Ga2MoO6 [R3m] / ML-r²SCAN / magnetisation μ_0M: 0.006 T
I-42d ZnSnAs2(100) on Cmcm Ta3N5(110) / ML-r2SCAN+rVV10 with HSE06 band edges / band offset CBM(ZnSnAs2) − CBM(Ta3N5): 0.03 eV
CaMnW3N5 [R3m] / ML-r²SCAN / Fermi-level spin polarization magnitude: 0.2 %
ordered Sr0.5Ca0.5InSiH [P3m1] / ML-r2SCAN+rVV10 / hole effective mass along [001]: 0.84 m_0